A fitted model's guesses for known or invented materials

crystal & space group & case & functional & remark & result \\
\hline
PaCo$_3$Pt$_{10}$O$_{22}$ & I4$_1$md & temperature: 300 K & ML-DFT (r2SCAN) & - & κ$_{lat}$ without phonon-isotope scattering 18 W/m·K \\
AuTeO$_3$ (001) & P$\bar{1}$ & from the bulk band edges & ML-hybrid DFT (HSE06) & - & VBM depth below vacuum 6.1 eV \\
film of Ga(010) on MgO(001) (rock salt type) & - & - & ML-r2SCAN+rVV10 with HSE06 band edges & - & Schottky barrier height for electrons 4.4 eV \\
Ca$_{21}$Mg$_3$Ir$_8$C$_{28}$N$_4$ & C2/m & V$_\text{Ir}$ migration, path: the easiest & ML-r2SCAN on a learned potential's paths & - & activation barrier for hopping 2.4 eV \\
antifluorite K$_2$S(111)/trigonal SrMg$_2$N$_2$(10$\bar{1}$1) junction & - & - & ML-r2SCAN+rVV10 & this method failed a lab check & work of separation per unit area 0.4 J/m2 \\
Sc$_2$Se$_2$S (100) & C2/m & - & ML-DFT (r2SCAN) & - & surface formation energy 0.4 J/m2 \\
ordered Hg$_{0.5}$Cd$_{0.5}$S & I$\bar{4}$2d & V$_\text{Hg}$ center, growth conditions giving the lowest defect formation energy & ML-r2SCAN with HSE06 band edges & further charges may be stable & formation energy with the Fermi level at midgap 1.9 eV \\
CaZn$_{15}$Ta$_8$N$_{24}$ & P1 & - & ML-DFT (r2SCAN) & - & CBM effective mass 0.8 m0 \\
Al$_{0.55}$Ta$_{0.26}$Mg$_{0.19}$O$_{1.665}$ glass & - & - & ML-r2SCAN with HSE06's shift & a learned potential made the glass; this method failed a lab check & predicted Tauc optical gap 5.1 eV \\
Al$_3$Ni$_2$Rh & P$\bar{3}$m1 & - & ML-DFT (r2SCAN) & - & B$_0$ 183 GPa \\
MnIr$_3$Ga$_4$ (104) & P4/mmm & - & ML-DFT (r2SCAN) & - & surface formation energy 1.2 J/m2 \\
Y$_{11}$Zr$_3$ZnSi$_8$ & P$\bar{6}$2m & - & ML-DFT (r2SCAN) & - & formation enthalpy -0.7 eV/atom \\
single-layer Sb$_2$Te$_3$ on a Td-WTe$_2$ electrode & - & - & ML-r2SCAN+rVV10 & - & unrelaxed W$_{sep}$ 0.3 J/m2 \\
Na$_3$Tl$_3$V$_6$O$_{16}$ & P4/mbm & - & ML-hybrid DFT (HSE06) & - & predicted E$_g$ 2.5 eV \\
AgCuHgGeS$_4$ (103) & I$\bar{4}$ & - & ML-r2SCAN+rVV10 & - & surface formation energy 0.6 J/m2 \\
Li$_3$Y$_{11}$Ge$_3$Se$_3$S$_8$ & R3m & - & ML-DFT (r2SCAN) & - & G-modulus 47 GPa \\
Sr$_5$MnAl$_6$O$_{15}$ & P4/mmm & - & ML-HSE06, on the structure from r2SCAN+U & - & electronic part of the relative permittivity (ε$_{el}$) 3.0 \\
Sr$_2$Pt$_3$O$_8$ (20$\bar{2}$5) & R$\bar{3}$m & from the bulk band edges & ML-hybrid DFT (HSE06) & - & VBM depth below vacuum 5.3 eV \\
barite (BaSO$_4$) & - & O–S antisite pair, charge: 0 & ML-DFT (r2SCAN) & - & energy cost of swapping two nearby atoms 10.0 eV \\
Ba$_6$Sc$_2$W$_3$O$_{18}$ & R$\bar{3}$m & - & ML-DFT (r2SCAN) & - & CBM effective mass 1.7 m0 \\
Sr$_3$Cu & Pnma & V$_\text{Cu}$ (q = 0) center, Cu-rich growth conditions & ML-DFT (r2SCAN) & - & defect formation enthalpy ΔH$_f$ 0.1 eV \\
Fe12V5 & C2/m & - & ML-DFT (r2SCAN) & - & B$_0$ 159 GPa \\
LiZr$_2$RhOsCuSn$_2$ & P$\bar{4}$m2 & - & ML-r2SCAN+rVV10 & - & formation enthalpy -0.5 eV/atom \\
HgRh$_2$Se$_4$ & Fd$\bar{3}$m & F$_\text{Se}$ center, growth conditions giving the lowest defect formation energy & ML-r2SCAN with HSE06 band edges & further charges may be stable & formation energy with the Fermi level at midgap 0.9 eV \\